Provenance: each value below was estimated by a machine-learned model emulating the named method, and none was calculated or measured. Some random noise has been added.

Here the binding energy (cost of moving the two defects far apart, all species neutral) for a complex of Mg substituting for Si and Ni at an interstitial site at nearest-neighbour separation in SiGe is given by estimated HSE06 as about 1.8 eV.
We consider an extra Nb atom between lattice sites and As occupying one O site on neighbouring sites in Al2O3 (C2/m) (remark: all defects neutral), for which the estimated HSE06 binding energy is 4.74 eV.
The estimated HSE06 defect-pair binding energy (all species neutral, positive for attraction) for a single C atom replacing Te immediately neighbouring a single P atom replacing Te in ZnTe (F-43m) is 0.0 eV.
For reference, the estimated r2SCAN work of adhesion (energy per area to part the interface into relaxed surfaces, leaving the impurity where the energy is lower) for Co(0001) in contact with WSi2(001) (molybdenum disilicide structure) across an interface containing 1.1e15 atoms/cm² of O (remark: not checked against measurements) is 1.1 J/m².
For a system consisting of an extra Pt atom between lattice sites at the buried interface of Hf5Si3-covered Si(111) (remark: an idealized interface), the estimated r2SCAN segregation energy per dopant atom is -2.05 eV.
Within estimated r2SCAN+rVV10, the relaxed film-substrate work of separation for the Mo(110)-on-TaN-ended ε-Fe2N-type Ta2N(11-21) interface carrying 1.3e15 atoms/cm² of Mg (remark: this method has passed no lab check, and failed one on pairs that react) comes to 3.0 J/m2.
The value we adopt for the estimated HSE06 neutral-state binding energy of a pair of adjacent defects in Si (Fd-3m) comprising Sr at a site normally held by Si and Ge occupying one Si site is 0.2 eV.
System: one Fe atom in place of a host In atom and substitutional Br on the O site on neighbouring sites in In2O3; functional: estimated HSE06; pair stabilization energy (energy saved by combining two neutral defects into a neutral complex): 0.97 eV.
When a single Ag interstitial at the interface of PtGe2 on Ge(001) (remark: an idealized interface) is treated with estimated r2SCAN, the interface segregation energy (referenced to the dopant inside the semiconductor, negative if the best interface site attracts it) is -2.3 eV.
[estimated r2SCAN] The segregation energy (dopant energy at the best interface site minus that inside the semiconductor) for one Zn atom in an interstitial position sitting between the alpha-FeSi2 (tetragonal) film and the Ge(001) surface (remark: an idealized interface) is about -2.10 eV.
Method: estimated HSE06; property: pairing energy (isolated neutral defects minus neutral pair, positive if bound); structure: SiGe, ordered as zinc blende (the real alloy is random) with C occupying one Ge site sitting right next to Cd at a site normally held by Ge; value: about 0.3 eV.
